Estimates for ideal, clean interfaces

Crystal & Functional & Remark & Work of separation [J/m^2] \\
\hline
P63/mcm Hf5Si3(0001) on P-3m1 HfTe2(0001) & ML-predicted r2SCAN+rVV10 & - & 1.57 \\
gallium germanium telluride (0001) with a Co₂Al₉(101) overlayer & ML-predicted r2SCAN+rVV10 & this method failed a lab check: work of separation & 0.65 \\
Ba₂ZrO₄(001) with a PtSn(10-11) overlayer & ML-predicted r2SCAN+rVV10 & this method failed a lab check: work of separation & 1.07 \\
bismuth stannate (110) with a RbTmO₂(10-14) overlayer & ML-predicted r2SCAN+rVV10 & - & 0.99 \\
I-4 Ni3P(101) on P63/mmc Na3P(0001) & ML-predicted r2SCAN+rVV10 & this method failed a lab check: work of separation & 1.42 \\
Nb₃B₄(001) with a MgAg(110) overlayer & ML-predicted r2SCAN+rVV10 & - & 2.72 \\
lanthanum bromide (11-20) with a silver metasilicate (001) overlayer & ML-predicted r2SCAN+rVV10 & - & 0.82 \\
Pnma Ir2Si(010) on Fm-3m ScB12(100) & ML-predicted r2SCAN+rVV10 & - & 3.89 \\